Estimates for ideal, clean interfaces

TaNi$_{3}$(001) covered by SrGa$_{4}$(103) / ML-predicted r2SCAN+rVV10 / work of separation 2.9 J/m²
Pm-3n Mo3Ge(100) on Cmc21 WP2(010) / ML-predicted r2SCAN+rVV10 / work of separation 3.2 J/m²
cubic CuI(100) covered by Pt(100) / ML-predicted r2SCAN+rVV10 (remark: this method failed a lab check: work of separation) / work of separation 1.4 J/m²
I4/mmm In(001) on P-6m2 MoC(11-20) / ML-predicted r2SCAN+rVV10 / work of separation 2.3 J/m²
Pm-3m TbHg(110) on I-43m Pd16S7(110) / ML-predicted r2SCAN+rVV10 / work of separation 3.2 J/m²
Pb(100) covered by Ni$_{2}$B(101) / ML-predicted r2SCAN+rVV10 / work of separation 2.3 J/m²
Fm-3m Ag(110) on Cmcm ScGe(010) / ML-predicted r2SCAN+rVV10 / work of separation 2.1 J/m²
CdAs$_{2}$O$_{6}$(10$\bar{1}$2) covered by Nb$_{3}$S$_{4}$(10$\bar{1}$0) / ML-predicted r2SCAN+rVV10 (remark: this method failed a lab check: work of separation) / work of separation 1.8 J/m²
Hf$_{3}$Al$_{3}$C$_{5}$(0001) covered by InBi(102) / ML-predicted r2SCAN+rVV10 / work of separation 1.5 J/m²
P4/nmm BaHfN2(001) on Fm-3m NaBr(110) / ML-predicted r2SCAN+rVV10 / work of separation 0.4 J/m²
Ir(111) covered by Co$_{2}$AlSi$_{2}$(0001) / ML-predicted r2SCAN+rVV10 / work of separation 4.6 J/m²
KI(100) covered by HfC(100) / ML-predicted r2SCAN+rVV10 (remark: this method failed a lab check: work of separation) / work of separation 0.3 J/m²
SnS(100) covered by In(110) / ML-predicted r2SCAN+rVV10 (remark: this method failed a lab check: work of separation) / work of separation 0.4 J/m²
TlAgTe(100) covered by AlB2-type YSi$_{2}$(11$\bar{2}$0) / ML-predicted r2SCAN+rVV10 (remark: this method failed a lab check: work of separation) / work of separation 0.8 J/m²
BaS$_{3}$(100) covered by NbAs(001) / ML-predicted r2SCAN+rVV10 (remark: this method failed a lab check: work of separation) / work of separation 3.1 J/m²
Cu$_{2}$GeSe$_{3}$(010) covered by HfGeTe$_{4}$(010) / ML-predicted r2SCAN+rVV10 / work of separation 0.3 J/m²
PdS(110) covered by Nb$_{2}$B$_{3}$(010) / ML-predicted r2SCAN+rVV10 (remark: this method failed a lab check: work of separation) / work of separation 2.8 J/m²
TiC(100) covered by MoB$_{2}$(10$\bar{1}$1) / ML-predicted r2SCAN+rVV10 / work of separation 4.2 J/m²
LiBr(110) covered by TiSb$_{2}$(112) / ML-predicted r2SCAN+rVV10 (remark: this method failed a lab check: work of separation) / work of separation 0.5 J/m²
C2/m TiO(20-1) on R-3m RbTmO2(0001) / ML-predicted r2SCAN+rVV10 (remark: this method failed a lab check: work of separation) / work of separation 0.3 J/m²
CuBSe$_{2}$(110) covered by ZnO(10$\bar{1}$0) / ML-predicted r2SCAN+rVV10 / work of separation 0.7 J/m²
Fd-3m HfW2(100) on C2/c BiO2(100) / ML-predicted r2SCAN+rVV10 (remark: this method failed a lab check: work of separation) / work of separation 6.6 J/m²
Pd(100) covered by SrPd$_{2}$(100) / ML-predicted r2SCAN+rVV10 / work of separation 3.1 J/m²
Ti$_{2}$AlC(0001) covered by RuO$_{2}$(100) / ML-predicted r2SCAN+rVV10 / work of separation 5.6 J/m²
Pm-3m BaNbO3(100) on R-3 Pd20Te7(01-12) / ML-predicted r2SCAN+rVV10 / work of separation 2 J/m²
BaAg$_{2}$(011) covered by CoPt(100) / ML-predicted r2SCAN+rVV10 / work of separation 2.2 J/m²
KNdS$_{2}$(10$\bar{1}$4) covered by TiB(001) / ML-predicted r2SCAN+rVV10 (remark: this method failed a lab check: work of separation) / work of separation 1.5 J/m²
MgAs$_{4}$(100) covered by HoS(100) / ML-predicted r2SCAN+rVV10 (remark: this method failed a lab check: work of separation) / work of separation 1 J/m²
I4/mmm Y2BiO2(103) on P-6m2 TaN(10-10) / ML-predicted r2SCAN+rVV10 / work of separation 1.3 J/m²
CuPN$_{2}$(110) covered by In(110) / ML-predicted r2SCAN+rVV10 (remark: this method failed a lab check: work of separation) / work of separation 1.3 J/m²
Y$_{3}$Ge$_{5}$(001) covered by Zr$_{3}$Al$_{3}$C$_{5}$(0001) / ML-predicted r2SCAN+rVV10 / work of separation 2.2 J/m²
P4/nmm AgLaOS(102) on Fm-3m MgO(100) / ML-predicted r2SCAN+rVV10 / work of separation 0.8 J/m²